Surrogate-model predictions

{"formula": "HfO2", "sg": "Pca21", "case": "Co_i-Fe_i complex", "xc": "ML-HSE06", "remark": "shallow levels aren't counted", "+1/0 level, VBM-referenced [eV]": 4.4}